Predictions of a model fitted to DFT for materials that may not exist:

Calculations on the (01-1) surface of C14H18O12S2Cd (space group P-1) with ML-r²SCAN+rVV10 yield a surface energy σ of 0.22 J/m2. With ML-HSE06 hybrid DFT, we obtain for Ga2TiO5 (space group Cmc21) a high-frequency dielectric constant ε∞ of 3.99. With ML-r²SCAN with HSE06 band edges, we obtain for Y3Au2 on AlN(0001) (remark: this method failed a lab check) an n-type barrier height of 2.56 eV. With ML-r²SCAN+rVV10, we obtain for Cs4VTe4 (cesium vanadium telluride) (space group P42/nmc, No. 137) an incompressibility of 14.0 GPa.